{"formula": "LiScCl₄", "sg": "Imma", "xc": "ML-r2SCAN+U shifted to the HSE06 gap", "index of refraction for c-polarized light (589 nm)": 1.8}
{"formula": "C5H10ClIO", "sg": "P-1", "xc": "ML-r2SCAN+rVV10 shifted to the HSE06 gap", "index of refraction for c-polarized light (589 nm)": 1.7}
{"formula": "CuSnAsS₄", "sg": "R3̄", "xc": "ML-r2SCAN+rVV10 shifted to the HSE06 gap", "index of refraction for c-polarized light (589 nm)": 3.5}
{"formula": "LiBNiF₆", "sg": "P3̄1c", "xc": "ML-r2SCAN+U shifted to the HSE06 gap", "index of refraction for c-polarized light (589 nm)": 1.4}
{"formula": "Ag3LuF6", "sg": "Immm", "xc": "ML-r2SCAN+U shifted to the HSE06 gap", "index of refraction for c-polarized light (589 nm)": 1.7}
{"formula": "W₄SeS₇", "sg": "P6₃mc", "xc": "ML-r2SCAN shifted to the HSE06 gap", "index of refraction for c-polarized light (589 nm)": 3.0}
{"formula": "CaGaGeH", "sg": "P3m1", "xc": "ML-r2SCAN+rVV10 shifted to the HSE06 gap", "index of refraction for c-polarized light (589 nm)": 4.0}
{"formula": "Y₂O(TeO₃)₂", "sg": "P4₂/ncm", "xc": "ML-r2SCAN shifted to the HSE06 gap", "index of refraction for c-polarized light (589 nm)": 2.1}
{"formula": "Ba₂In₆O₁₁", "sg": "Pnnm", "xc": "ML-r2SCAN shifted to the HSE06 gap", "index of refraction for c-polarized light (589 nm)": 2.0}
{"formula": "Bi2Te2As3P3N14", "sg": "C222", "xc": "ML-r2SCAN shifted to the HSE06 gap", "index of refraction for c-polarized light (589 nm)": 2.7}
{"formula": "Cs3K2RhMo4O16", "sg": "I-42d", "xc": "ML-r2SCAN shifted to the HSE06 gap", "index of refraction for c-polarized light (589 nm)": 1.8}
{"formula": "NaSrLi₃Sm₃YS₉", "sg": "P1̄", "xc": "ML-r2SCAN shifted to the HSE06 gap", "index of refraction for c-polarized light (589 nm)": 2.4}
{"formula": "Na₄LiBr₅", "sg": "Immm", "xc": "ML-r2SCAN+rVV10 shifted to the HSE06 gap", "index of refraction for c-polarized light (589 nm)": 1.7}
{"formula": "Rb₂GaAlSe₄", "sg": "I4̄", "xc": "ML-r2SCAN+rVV10 shifted to the HSE06 gap", "index of refraction for c-polarized light (589 nm)": 2.2}
{"formula": "Ca₂BiIrO₆", "sg": "R3̄", "xc": "ML-r2SCAN shifted to the HSE06 gap", "index of refraction for c-polarized light (589 nm)": 2.1}
{"formula": "Ba₂Sr₂As₂S", "sg": "I4/mmm", "xc": "ML-r2SCAN+rVV10 shifted to the HSE06 gap", "index of refraction for c-polarized light (589 nm)": 3.3}